formula, symmetry, functional, predicted band gap [eV]
CaCdPbS4, Pnma, ML-DFT-HSE06, 1.70
N8Si5Sr2, Cc, ML-DFT-HSE06, 4.52
Cs3Nb2S11, P2_1/c, ML-DFT-HSE06, 2.48
AgAs3Cu4Sr2, P-4m2, ML-DFT-HSE06, 0.00
GaLuTe3, Cc, ML-DFT-HSE06, 1.33
F30O6Se7, P-1, ML-DFT-HSE06, 5.44
Ca2O2PbS2, C2/m, ML-DFT-HSE06, 2.36
CaCrO12P3Ti, R3c, ML-DFT-HSE06, 3.88